Values estimated by a neural network for possibly hypothetical materials (not simulated directly).

| Crystal | Symmetry | Functional | Hole mass (in the ab plane) [m_e] |
|---|---|---|---|
| BaCo2As2O8 | R-3 | ML-r2SCAN+U | 6.1 |